Estimates, from a fitted model

# ML-estimated Debye θ [K]
TiGe3C2N2O9 is 350
CaGe2(BO4)2 is 563
dicobalt trioxide is 619
Au0.32Pt0.68Te2 is 192
Nb5Te3 (I4/mcm) is 272
TaSb (P-6m2) is 316
ZrSb2Pd2 is 208
Ti3NbB8 is 1089
ZrNiC2 is 622
Eu2InSi3 is 263
EuPd4Si12 is 342
Fe4Cu2Sb8 is 279
Cr1.8Fe0.2GeC is 507
H4Se6Br2O is 159
La2Si5Ni3 is 453
Al1.9Ni2Ge1.1 is 417